# Properties predicted by machine learning for real and hypothetical materials (not simulated directly)

According to ML-r2SCAN+rVV10, hexagonal Rb3Li2CuP2 [P63/mmc] has a m_e* in the ab plane of 0.36 m0.